Predictions of a model fitted to DFT for real and hypothetical materials (not simulated directly).

Mn4RuGe (Cmmm) by ML-r2SCAN meta-GGA → estimated energy band gap 0.0 eV
Pd3Bi(210) slab (Pmma) by ML-r2SCAN meta-GGA → γ_surf 1.0 J m⁻²
rhombohedral Bi2Te2Se(0001) covered by cubic LaSn3(111) by ML-r2SCAN+rVV10 with HSE06 band edges (remark: this method failed a lab check) → n-SBH -0.9 eV
Pnnm PtGe2(010) on I41md NbP(001) by ML-r2SCAN+rVV10 (remark: this method failed a lab check) → W_sep 3.5 J m⁻²
non-crystalline Ge0.15Sb0.36Te0.3Se0.19 by ML-r2SCAN with HSE06's shift (remark: a learned potential made the glass; this method failed a lab check) → estimated Tauc gap 0.6 eV
Zn8GaSi7Hf16(213) slab (I-4) by ML-r2SCAN meta-GGA → γ_surf 1.9 J m⁻²
Ga2AlSe2S2 (P63/mmc) by ML-r2SCAN+rVV10 → formation energy -0.9 eV per atom
Sc4CoRh2 (R-3m) by ML-r2SCAN meta-GGA → bulk elastic modulus 105 GPa